monoclinic Al<sub>3</sub>Cs<sub>3</sub>F<sub>18</sub>Na<sub>2</sub>Zr (Cm, no. 8); ML-r2SCAN; enthalpy of formation: -3.7 eV/atom